Estimated by a model fitted to DFT

Calculations on a film of F-43m ZnSe (111)A on Cmcm AgCuS (001) with surrogate r2SCAN+rVV10 yield an ideal work of separation (W_sep) of 1.48 J/m2. Calculations on a film of P63/mmc Ti2AlC (0001) on Pnma BaI2 (100) with surrogate r2SCAN+rVV10 (remark: this method failed a lab check: work of separation) yield an ideal work of separation (W_sep) of 1.07 J/m2. Calculations on a film of Pm-3m LaSn3 (111) on P63/mmc Zr2InN (0001) with surrogate r2SCAN+rVV10 yield an ideal work of separation (W_sep) of 3.34 J/m2. With surrogate r2SCAN+rVV10, we obtain for a film of P4/mmm K2PtCl4 (001) on I4/mmm PbF4 (001) an ideal work of separation (W_sep) of 0.45 J/m2. Calculations on a film of Pbcn Mo2C (010) on Pnma GdAlO3 (100) with surrogate r2SCAN+rVV10 (remark: this method failed a lab check: work of separation) yield an ideal work of separation (W_sep) of 2.3 J/m2. Calculations on I4/mmm WSi2(110) on Pa-3 CoS2(100) with surrogate r2SCAN+rVV10 yield an ideal work of separation (W_sep) of 2.1 J/m2. Calculations on a film of P21/c Pt5Se4 (001) on Fd-3m Si (111) with surrogate r2SCAN+rVV10 (remark: this method failed a lab check: work of separation) yield an ideal work of separation (W_sep) of 1.98 J/m2. Calculations on a film of Pm-3m Sr3SnO (100) on Pnma SrCaSi (001) with surrogate r2SCAN+rVV10 (remark: this method failed a lab check: work of separation) yield an ideal work of separation (W_sep) of 1.04 J/m2.